Wherever a method is named below, the value is a machine-learned estimate of what it would give, not a calculation or measurement. Some random noise has been added.

According to ML-estimated DFT-HSE06, the interstitial detachment energy (cost of moving the added interstitial far from the cluster, all species neutral) for an extra W atom between lattice sites added to a cluster of two B substituted next to a vacancy in Si (silicon) equals 3.88 eV.
Checked the ML-estimated DFT-HSE06 total binding energy (neutral cluster relative to all its separate neutral parts, positive if bound) for the vacancy-centred C3NV cluster in germanium (Ge) and got 2.4 eV.
Our ML-estimated DFT-HSE06 estimate of the E_bind (positive = bound) for neutral defects for As_Ge–Nb_i in Ge is about 0.70 eV.
Turning to a cluster of two Sn and one Sb substituted next to a vacancy in diamond cubic Si (Fd-3m), the ML-estimated DFT-HSE06 vacancy-dopant cluster binding energy (amount by which the neutral cluster lies below all its isolated neutral parts) amounts to 3.41 eV.
Density functional theory with ML-estimated DFT-HSE06 puts the binding energy (positive if they attract) (between neutral defects) for a Hf atom occupying a Ge lattice site complexed with a Be atom occupying a Ge lattice site (Hf_Ge–Be_Ge) in zinc-blende GeSi (alloy in an ordered configuration) at 0.2 eV.
Estimated association energy (neutral pair from neutral constituents, isolated defects minus complex) for Cr at an interstitial site next to N at an interstitial site in diamond-cubic Ge (Fd3̄m, No. 227) (ML-estimated DFT-HSE06): about 2.3 eV.
The ML-estimated DFT-HSE06 result for the association energy (energy released on pairing) for neutral pair from neutral constituents of a nearest-neighbor Be_Ge–Na_Ge pair in zinc blende SiGe (ordered alloy) is about 1.3 eV.
The ML-estimated DFT-HSE06 number for the neutral-interstitial binding energy of a dopant-vacancy complex of composition Zn4V in diamond cubic silicon with the Au_i defect attached is 3.50 eV.
Evaluating the E_b (positive = bound) for neutral pair from neutral constituents for a pair made of the vanadium interstitial and the carbon interstitial in diamond-cubic germanium (Fd3̄m) with ML-estimated DFT-HSE06 gives 2.5 eV.
Entry for the Te3SnV complex in elemental silicon: ML-estimated DFT-HSE06 overall cluster binding energy (all species neutral, positive when more stable than the fully separated parts) = 8.8 eV.
Based on ML-estimated DFT-HSE06, the attachment energy (one extra neutral interstitial joining a neutral cluster, positive if bound) for the vacancy-dopant cluster PV in Si-I with an interstitial O atom attached is estimated at 2.7 eV.
Within ML-estimated DFT-HSE06, the overall cluster binding energy (all species neutral, positive when more stable than the fully separated parts) for the Be3V cluster in diamond cubic Si (Fd-3m) comes to about 4.60 eV.
Checked the ML-estimated DFT-HSE06 pair binding energy for neutral defects (energy cost of separating the pair) for a defect pair of a substitutional magnesium dopant and ruthenium at an interstitial site in Si-I and got 2.3 eV.
If ML-estimated DFT-HSE06 is used for the Al–S complex (Al_Si–S_i) in zinc-blende Si0.5Ge0.5 (ordered alloy), the resulting Eb (> 0 is attractive) for neutral defects is about 0.8 eV.
With the ML-estimated DFT-HSE06 functional, the total binding energy (neutral cluster relative to all its separate neutral parts, positive if bound) for a vacancy with one Mg and two P on neighbouring lattice sites in diamond cubic Si (Fd-3m) works out to 6.1 eV.
The table lists the ML-estimated DFT-HSE06 trap binding energy (last interstitial only, all species neutral, positive if trapped) for the defect in α-germanium made by adding one Co atom in an interstitial position to a cluster of one Sn substituted next to a vacancy as 3.03 eV.
With exchange and correlation described by ML-estimated DFT-HSE06, the interstitial detachment energy (cost of moving the added interstitial far from the cluster, all species neutral) for H at an interstitial site trapped by a vacancy whose nearest neighbours include four P in diamond cubic Si (Fd-3m) is about 1.95 eV.
We consider a single Ru interstitial attached to a monovacancy with three Zn substituted in its first shell in germanium (remark: all defects neutral), for which the ML-estimated DFT-HSE06 incremental interstitial binding energy is 2.4 eV.
